Estimates from a network trained on simulations (not simulated directly):

## amorphous B0.66Si0.34O0.998N0.448
ML-r2SCAN with HSE06's shift results
remark: a learned potential made the glass; this method failed a lab check
estimated Tauc gap: 5.32 eV